P₀.₆Ga₀.₄O₂.₁/SiGe heterojunction
functional: ML-r2SCAN with hybrid band edges
remark: a learned potential made the glass; this method failed a lab check
electron barrier: 2.64 eV

Sc₀.₈Ti₀.₂O₁.₃₇N₀.₁₅/GaN heterojunction
functional: ML-r2SCAN with hybrid band edges
remark: a learned potential made the glass; this method failed a lab check
electron barrier: 1.22 eV

amorphous SiO2 on Ge7Sn
functional: ML-r2SCAN with hybrid band edges
remark: a learned potential made the glass; this method failed a lab check
electron barrier: 4.55 eV

La₀.₈Al₀.₂O₁.₂₉N₀.₁₄/MoTe₂ monolayer heterojunction
functional: ML-r2SCAN with hybrid band edges
remark: a learned potential made the glass; this method failed a lab check
electron barrier: 2.77 eV

amorphous La0.5Zr0.5O1.27N0.32 on 4H-SiC
functional: ML-r2SCAN with hybrid band edges
remark: a learned potential made the glass; this method failed a lab check
electron barrier: 0.07 eV

HfₓGe₁₋ₓO₂ (x = 0.7)/Ge heterojunction
functional: ML-r2SCAN with hybrid band edges
remark: a learned potential made the glass; this method failed a lab check
electron barrier: 2.42 eV

TbO₀.₉₁N₀.₃₉/4H-SiC heterojunction
functional: ML-r2SCAN with hybrid band edges
remark: a learned potential made the glass; this method failed a lab check; 4f levels left out
electron barrier: -0.46 eV

amorphous Ga0.8Al0.2O1.5 on GaN
functional: ML-r2SCAN with hybrid band edges
remark: a learned potential made the glass; this method failed a lab check
electron barrier: 0.71 eV

Lu₀.₇Hf₀.₃ON₀.₄₃/4H-SiC heterojunction
functional: ML-r2SCAN with hybrid band edges
remark: a learned potential made the glass; this method failed a lab check
electron barrier: -0.07 eV

Sn₀.₈N₀.₂O₂.₁/GaN heterojunction
functional: ML-r2SCAN with hybrid band edges
remark: a learned potential made the glass; this method failed a lab check
electron barrier: -0.85 eV

Al₂Ge₂O₇/4H-SiC heterojunction
functional: ML-r2SCAN with hybrid band edges
remark: a learned potential made the glass; this method failed a lab check
electron barrier: 0.30 eV

Y₂Ti₂O₇/AlGaAs₂ heterojunction
functional: ML-r2SCAN with hybrid band edges
remark: a learned potential made the glass; this method failed a lab check
electron barrier: 0.53 eV

Be₀.₇Hf₀.₃O₁.₃/Si heterojunction
functional: ML-r2SCAN with hybrid band edges
remark: a learned potential made the glass; this method failed a lab check
electron barrier: 2.09 eV

Sn₀.₉Ti₀.₁O₁.₂₂N₀.₅₂/GaN heterojunction
functional: ML-r2SCAN with hybrid band edges
remark: a learned potential made the glass; this method failed a lab check
electron barrier: -0.60 eV

GaErO₃/4H-SiC heterojunction
functional: ML-r2SCAN with hybrid band edges
remark: a learned potential made the glass; this method failed a lab check; 4f levels left out
electron barrier: -0.29 eV

ZrₓSi₁₋ₓO₂ (x = 0.9)/WSe₂ monolayer heterojunction
functional: ML-r2SCAN with hybrid band edges
remark: a learned potential made the glass; this method failed a lab check
electron barrier: 1.08 eV